Within ML-r2SCAN meta-GGA, crystalline Fe3ZrN4 on amorphous HfO2 (remark: a learned potential made the glass; this method failed a lab check) is found to have a Φ$_m$,eff of 4.0 eV.
Sb3Bi on amorphous HfO2 was studied in ML-r2SCAN meta-GGA (remark: a learned potential made the glass; this method failed a lab check), where its Φ$_m$,eff equals 4.5 eV.